Estimates for ideal, clean interfaces

surrogate r²SCAN+rVV10 run on P42/nmc HfO2(100) on Fm-3m SnTe(110) finished: work per unit area to separate the interface into two free surfaces = 0.75 J/m²
surrogate r²SCAN+rVV10 run on Fm-3m Cu(111) on I4/mmm Ba2ZnN2(101) (remark: this method failed a lab check: work of separation) finished: work per unit area to separate the interface into two free surfaces = 0.77 J/m²
surrogate r²SCAN+rVV10 run on film of La(001) on NaF(001) (rock salt structure) (remark: this method failed a lab check: a work of adhesion's change between two substrates) finished: reversible work per unit area to separate the interface into two free surfaces = 0.36 J/m²
surrogate r²SCAN+rVV10 run on P6/mmm NbAu2(10-11)/Pm-3m TbMg(100) stack finished: work per unit area to separate the interface into two free surfaces = 3.28 J/m²
surrogate r²SCAN+rVV10 run on P-3m1 HfSe2(0001)/C2/m Y2Si2O7(110) stack finished: work per unit area to separate the interface into two free surfaces = 0.4 J/m²
surrogate r²SCAN+rVV10 run on Pmn21 Ag3PSe4(010)/R-3m TlErS2(0001) stack finished: work per unit area to separate the interface into two free surfaces = 0.31 J/m²
surrogate r²SCAN+rVV10 run on Cmcm HfSi2(010)/Pm-3m YZn(100) stack finished: work per unit area to separate the interface into two free surfaces = 3.92 J/m²
surrogate r²SCAN+rVV10 run on Pm-3m BaSnO3(100)/P4/nmm NdSF(001) stack finished: work per unit area to separate the interface into two free surfaces = 1.08 J/m²
surrogate r²SCAN+rVV10 run on P6/mmm YSi2(11-20)/Cmcm YGe3(001) stack finished: work per unit area to separate the interface into two free surfaces = 1.7 J/m²
surrogate r²SCAN+rVV10 run on Fm-3m HoTe(100) on P42/mnm CrO2(101) finished: work per unit area to separate the interface into two free surfaces = 2.64 J/m²
surrogate r²SCAN+rVV10 run on Pm-3m CoAl(100)/Fm-3m ThSe(100) stack finished: work per unit area to separate the interface into two free surfaces = 3.54 J/m²
surrogate r²SCAN+rVV10 run on Pm-3m HoHg(111)/I4/mmm MoSi2(001) stack finished: work per unit area to separate the interface into two free surfaces = 2.86 J/m²
surrogate r²SCAN+rVV10 run on P-3m1 Ti2O(0001)/Im-3m Li(100) stack finished: work per unit area to separate the interface into two free surfaces = 2.81 J/m²
surrogate r²SCAN+rVV10 run on Fm-3m Mg2Ge(110)/Immm CsS(011) stack finished: work per unit area to separate the interface into two free surfaces = 0.37 J/m²
surrogate r²SCAN+rVV10 run on P6/mmm NbB2(10-11)/Fm-3m TiN(100) stack finished: work per unit area to separate the interface into two free surfaces = 1.92 J/m²
surrogate r²SCAN+rVV10 run on I4/mmm WSi2(001) on P63/mmc Sc2O2S(0001) (remark: this method failed a lab check: work of separation) finished: work per unit area to separate the interface into two free surfaces = 1.49 J/m²
surrogate r²SCAN+rVV10 run on P21/c Co2Al9(001)/Fm-3m Cu(110) stack finished: work per unit area to separate the interface into two free surfaces = 3.19 J/m²
surrogate r²SCAN+rVV10 run on Cmc21 Si2N2O(110)/R-3m BaNiF6(10-10) stack finished: work per unit area to separate the interface into two free surfaces = 1.78 J/m²
surrogate r²SCAN+rVV10 run on Im-3m K(110)/I23 Bi12GeO20(110) stack (remark: this method failed a lab check: work of separation) finished: work per unit area to separate the interface into two free surfaces = 1.11 J/m²
surrogate r²SCAN+rVV10 run on Fm-3m LiI(110)/P2/c ScTaO4(110) stack finished: work per unit area to separate the interface into two free surfaces = 0.48 J/m²
surrogate r²SCAN+rVV10 run on Pm-3m NiAl(111) on P-62m Pd2Si(0001) finished: work per unit area to separate the interface into two free surfaces = 3.39 J/m²
surrogate r²SCAN+rVV10 run on Pnma IrGe(101) on P-3m1 Ta2C(01-11) finished: work per unit area to separate the interface into two free surfaces = 3.66 J/m²
surrogate r²SCAN+rVV10 run on P63/mmc PtSn(10-11)/P4/mmm CoPt(101) stack finished: work per unit area to separate the interface into two free surfaces = 2.82 J/m²
surrogate r²SCAN+rVV10 run on Pnma Pt2Ge3(100)/R-3m B6P(01-12) stack (remark: this method failed a lab check: work of separation) finished: work per unit area to separate the interface into two free surfaces = 2.97 J/m²
surrogate r²SCAN+rVV10 run on Im-3m Ta(110) on P4/nmm ZrSiSe(001) finished: work per unit area to separate the interface into two free surfaces = 2.08 J/m²
surrogate r²SCAN+rVV10 run on I-42m Cu2HgSiTe4(001)/F-43m ZrCoBi(100) stack finished: work per unit area to separate the interface into two free surfaces = 1.78 J/m²
surrogate r²SCAN+rVV10 run on P63/mcm Zr5Al3C(10-10)/P-6m2 TaN(10-11) stack finished: work per unit area to separate the interface into two free surfaces = 3.52 J/m²
surrogate r²SCAN+rVV10 run on Cmcm ScGe(010) on Amm2 BaTiO3(010) (remark: this method failed a lab check: work of separation) finished: work per unit area to separate the interface into two free surfaces = 1.43 J/m²
surrogate r²SCAN+rVV10 run on F-43m InAs(110)/Fm-3m SrS(100) stack finished: work per unit area to separate the interface into two free surfaces = 0.5 J/m²
surrogate r²SCAN+rVV10 run on Pnna BiTaO4(110)/P63mc GaN(10-10) stack finished: work per unit area to separate the interface into two free surfaces = 1.46 J/m²
surrogate r²SCAN+rVV10 run on film of Sb(0001) on HfN(110) (rock salt structure) (remark: this method has passed no lab check, and failed one on pairs that react) finished: reversible work per unit area to separate the interface into two free surfaces = 1.55 J/m²
surrogate r²SCAN+rVV10 run on Pm-3m TmTl(100) on Cmcm SrSn(010) finished: work per unit area to separate the interface into two free surfaces = 1.3 J/m²